Within an ML model of a dielectric-dependent hybrid with spin–orbit coupling, La0.5Bi0.5ScO3/Ba0.5Sr0.5TiO3 on KTaO3(001) (remark: this method failed a lab check) is found to have an electron barrier from the first layer into the second of -1.23 eV.
the PbSnₓTi₁₋ₓO₃ (x = 0.5)–SrZrO₃ heterointerface on a (001) Ba₀.₅Sr₀.₅TiO₃ substrate was studied in an ML model of a dielectric-dependent hybrid with spin–orbit coupling (remark: this method failed a lab check), where its electron barrier from the first layer into the second equals 1.55 eV.
the Ba₀.₅Sr₀.₅Hf₀.₂₅Sn₀.₇₅O₃–Sr₀.₅Pb₀.₅Sn₀.₂₅Ti₀.₇₅O₃ heterointerface on a (001) KNbO₃ substrate was studied in an ML model of a dielectric-dependent hybrid with spin–orbit coupling (remark: this method failed a lab check), where its electron barrier from the first layer into the second equals -1.02 eV.
Within an ML model of a dielectric-dependent hybrid with spin–orbit coupling, the BaₓSr₁₋ₓHfO₃ (x = 0.5)–BiScO₃ heterointerface on a (001) Ba₀.₅Pb₀.₅SnO₃ substrate (remark: this method failed a lab check) is found to have an electron barrier from the first layer into the second of -1.41 eV.
β-Al0.25In0.25Ga1.5O3/β-Al0.75Ga1.25O3 on β-Al0.5In0.25Ga1.25O3(−201) was studied in an ML model of a dielectric-dependent hybrid with spin–orbit coupling (remark: this method failed a lab check), where its electron barrier from the first layer into the second equals 0.42 eV.
Within an ML model of a dielectric-dependent hybrid with spin–orbit coupling, the K₀.₅Ag₀.₅Ta₀.₇₅Nb₀.₂₅O₃–LaGaₓSc₁₋ₓO₃ (x = 0.5) heterointerface on a (001) SrZr₀.₇₅Sn₀.₂₅O₃ substrate (remark: this method failed a lab check) is found to have an electron barrier from the first layer into the second of 2.86 eV.
the NaTaO₃–SrₓPb₁₋ₓZrO₃ (x = 0.5) heterointerface on a (001) SrTiO₃ substrate was studied in an ML model of a dielectric-dependent hybrid with spin–orbit coupling (remark: this method failed a lab check), where its electron barrier from the first layer into the second equals 0.86 eV.
the NaSbO₃–AgSbO₃ heterointerface on a (001) PbHfO₃ substrate was studied in an ML model of a dielectric-dependent hybrid with spin–orbit coupling (remark: this method failed a lab check), where its electron barrier from the first layer into the second equals -0.59 eV.
the NaSbO₃–KₓNa₁₋ₓNbO₃ (x = 0.5) heterointerface on a (001) PrScO₃ substrate was studied in an ML model of a dielectric-dependent hybrid with spin–orbit coupling (remark: this method failed a lab check), where its electron barrier from the first layer into the second equals 0.76 eV.
SrSnO3/NaSbO3 on La0.5Y0.5AlO3(001) was studied in an ML model of a dielectric-dependent hybrid with spin–orbit coupling (remark: this method failed a lab check), where its electron barrier from the first layer into the second equals -1.35 eV.
Within an ML model of a dielectric-dependent hybrid with spin–orbit coupling, the SrGeO₃–SrₓPb₁₋ₓTiO₃ (x = 0.5) heterointerface on a (001) KTaO₃ substrate (remark: this method failed a lab check) is found to have an electron barrier from the first layer into the second of 1.35 eV.
Within an ML model of a dielectric-dependent hybrid with spin–orbit coupling, the β-(AlₓGa₁₋ₓ)₂O₃ (x = 0.375)–β-Al₀.₇₅In₀.₅Ga₀.₇₅O₃ heterointerface on a (2̄01) β-AlGaO₃ substrate (remark: this method failed a lab check) is found to have an electron barrier from the first layer into the second of -0.52 eV.
the β-(AlₓGa₁₋ₓ)₂O₃ (x = 0.375)–β-AlₓIn₁₋ₓGaO₃ (x = 0.75) heterointerface on a (2̄01) β-Al₀.₂₅Ga₁.₇₅O₃ substrate was studied in an ML model of a dielectric-dependent hybrid with spin–orbit coupling (remark: this method failed a lab check), where its electron barrier from the first layer into the second equals -0.07 eV.
the KTaO₃–LaₓBi₁₋ₓScO₃ (x = 0.5) heterointerface on a (001) SrTiO₃ substrate was studied in an ML model of a dielectric-dependent hybrid with spin–orbit coupling (remark: this method failed a lab check), where its electron barrier from the first layer into the second equals 1.08 eV.
Within an ML model of a dielectric-dependent hybrid with spin–orbit coupling, β-Al0.5Ga1.5O3/β-Al0.75In0.25GaO3 on β-Al1.5Ga0.5O3(−201) (remark: this method failed a lab check) is found to have an electron barrier from the first layer into the second of 0.10 eV.
Within an ML model of a dielectric-dependent hybrid with spin–orbit coupling, the PbSnₓTi₁₋ₓO₃ (x = 0.25)–SrₓPb₁₋ₓTiO₃ (x = 0.5) heterointerface on a (001) LaScO₃ substrate (remark: this method failed a lab check) is found to have an electron barrier from the first layer into the second of 0.14 eV.
the β-AlGaO₃–β-(AlₓGa₁₋ₓ)₂O₃ (x = 0.375) heterointerface on a (2̄01) β-Al₀.₂₅Ga₁.₇₅O₃ substrate was studied in an ML model of a dielectric-dependent hybrid with spin–orbit coupling (remark: this method failed a lab check), where its electron barrier from the first layer into the second equals -0.26 eV.
the β-Al₁.₂₅In₀.₂₅Ga₀.₅O₃–β-(AlₓIn₁₋ₓ)₂O₃ (x = 0.75) heterointerface on a (001) β-AlIn₀.₂₅Ga₀.₇₅O₃ substrate was studied in an ML model of a dielectric-dependent hybrid with spin–orbit coupling (remark: this method failed a lab check), where its electron barrier from the first layer into the second equals 0.13 eV.
Within an ML model of a dielectric-dependent hybrid with spin–orbit coupling, the SrₓPb₁₋ₓHfO₃ (x = 0.5)–La₀.₅Bi₀.₅In₀.₅Y₀.₅O₃ heterointerface on a (001) SrSnO₃ substrate (remark: this method failed a lab check) is found to have an electron barrier from the first layer into the second of -0.05 eV.
KNb0.5Sb0.5O3/Ba0.5Ca0.5ZrO3 on LaInO3(001) was studied in an ML model of a dielectric-dependent hybrid with spin–orbit coupling (remark: this method failed a lab check), where its electron barrier from the first layer into the second equals 1.49 eV.
Within an ML model of a dielectric-dependent hybrid with spin–orbit coupling, SrTiO3/CaHf0.5Sn0.5O3 on CaTiO3(001) (remark: this method failed a lab check) is found to have an electron barrier from the first layer into the second of 2.62 eV.
the PbZrₓTi₁₋ₓO₃ (x = 0.75)–BaₓSr₁₋ₓTiO₃ (x = 0.5) heterointerface on a (001) Y₀.₅Bi₀.₅Al₀.₂₅Sc₀.₇₅O₃ substrate was studied in an ML model of a dielectric-dependent hybrid with spin–orbit coupling (remark: this method failed a lab check), where its electron barrier from the first layer into the second equals -0.50 eV.
β-Ga2O3/β-Al0.75In0.5Ga0.75O3 on β-AlGaO3(010) was studied in an ML model of a dielectric-dependent hybrid with spin–orbit coupling (remark: this method failed a lab check), where its electron barrier from the first layer into the second equals -0.13 eV.
the Ba₀.₅Ca₀.₅Hf₀.₂₅Ti₀.₇₅O₃–YInO₃ heterointerface on a (001) CeGaO₃ substrate was studied in an ML model of a dielectric-dependent hybrid with spin–orbit coupling (remark: this method failed a lab check), where its electron barrier from the first layer into the second equals 1.54 eV.
Within an ML model of a dielectric-dependent hybrid with spin–orbit coupling, BaTi0.5Ge0.5O3/Ba0.5Sr0.5Hf0.25Ti0.75O3 on Ba0.5Ca0.5HfO3(001) (remark: this method failed a lab check) is found to have an electron barrier from the first layer into the second of -0.52 eV.
Within an ML model of a dielectric-dependent hybrid with spin–orbit coupling, Sr0.5Pb0.5Zr0.25Ti0.75O3/Sr0.5Pb0.5Zr0.5Ti0.5O3 on BaTiO3(001) (remark: this method failed a lab check) is found to have an electron barrier from the first layer into the second of 0.66 eV.
the PbTiO₃–LaGaO₃ heterointerface on a (001) Na₀.₅Ag₀.₅NbO₃ substrate was studied in an ML model of a dielectric-dependent hybrid with spin–orbit coupling (remark: this method failed a lab check), where its electron barrier from the first layer into the second equals 2.13 eV.
Within an ML model of a dielectric-dependent hybrid with spin–orbit coupling, Ba0.5Pb0.5SnO3/KNbO3 on BaSnO3(001) (remark: this method failed a lab check) is found to have an electron barrier from the first layer into the second of -0.06 eV.
Within an ML model of a dielectric-dependent hybrid with spin–orbit coupling, AgNbO3/KTaO3 on PbTiO3(001) (remark: this method failed a lab check) is found to have an electron barrier from the first layer into the second of 0.61 eV.
Within an ML model of a dielectric-dependent hybrid with spin–orbit coupling, the BaₓCa₁₋ₓHfO₃ (x = 0.5)–BiScO₃ heterointerface on a (001) PbHfO₃ substrate (remark: this method failed a lab check) is found to have an electron barrier from the first layer into the second of -1.40 eV.
Within an ML model of a dielectric-dependent hybrid with spin–orbit coupling, the Ba₀.₅Ca₀.₅Hf₀.₂₅Sn₀.₇₅O₃–KNbO₃ heterointerface on a (001) PbSn₀.₅Ti₀.₅O₃ substrate (remark: this method failed a lab check) is found to have an electron barrier from the first layer into the second of -1.77 eV.
LaScO3/SrHfO3 on Ba0.5Sr0.5ZrO3(001) was studied in an ML model of a dielectric-dependent hybrid with spin–orbit coupling (remark: this method failed a lab check), where its electron barrier from the first layer into the second equals -0.17 eV.